Estimates for ideal, clean interfaces

At the ML-predicted r2SCAN+rVV10 level, rhombohedral Sr$_{2}$NI(0001) covered by 413 MAX phase AlTi$_{4}$N$_{3}$(0001) (remark: this method failed a lab check: work of separation) shows a work of separation of 0.68 J/m².
According to ML-predicted r2SCAN+rVV10, a cubic Tl2PtCl6(100)/monoclinic MgWO4(110) junction has a work of separation of 0.2 J/m².
At the ML-predicted r2SCAN+rVV10 level, cubic MgS(100) covered by tetragonal FePd(001) (remark: this method failed a lab check: work of separation) shows a work of separation of 1.28 J/m².
At the ML-predicted r2SCAN+rVV10 level, Fm-3m Au(111) on Fm-3m Rh2P(111) shows a work of separation of 2.33 J/m².
According to ML-predicted r2SCAN+rVV10, tetragonal Ni$_{3}$P(101) covered by trigonal Ti$_{6}$O(0001) has a work of separation of 4.83 J/m².
At the ML-predicted r2SCAN+rVV10 level, P63/mcm Nb5N6(0001) on P-3m1 TiTe2(0001) shows a work of separation of 1.79 J/m².
At the ML-predicted r2SCAN+rVV10 level, Fm-3m Rh(111) on P4/mmm TaRu(111) shows a work of separation of 5.08 J/m².
According to ML-predicted r2SCAN+rVV10, Tl(0001) in contact with LiGaO$_{2}$(010) (remark: this method failed a lab check: a work of adhesion's change between two substrates) has a work of separation of 0.57 J/m².
At the ML-predicted r2SCAN+rVV10 level, hexagonal ZrB$_{2}$(10$\bar{1}$1) covered by fcc Ag(100) shows a work of separation of 2.38 J/m².
At the ML-predicted r2SCAN+rVV10 level, bcc W(111) covered by cubic PrB$_{6}$(111) shows a work of separation of 3.24 J/m².
According to ML-predicted r2SCAN+rVV10, cubic Ni$_{3}$Ge(100) covered by tetragonal Hf$_{3}$Ge$_{2}$(100) has a work of separation of 4.89 J/m².
At the ML-predicted r2SCAN+rVV10 level, rhombohedral IrF$_{3}$(10$\bar{1}$4) covered by tetragonal MoO$_{2}$(100) (remark: this method failed a lab check: work of separation) shows a work of separation of 2.08 J/m².
At the ML-predicted r2SCAN+rVV10 level, B2 PrMg(100) covered by tetragonal Hf$_{3}$Si$_{2}$(111) shows a work of separation of 2.44 J/m².
At the ML-predicted r2SCAN+rVV10 level, orthorhombic RuB$_{2}$(001) covered by cubic Laves phase PrPt$_{2}$(100) shows a work of separation of 3.31 J/m².
At the ML-predicted r2SCAN+rVV10 level, hexagonal Cd(0001) covered by NaTl-type LiGa(111) shows a work of separation of 0.93 J/m².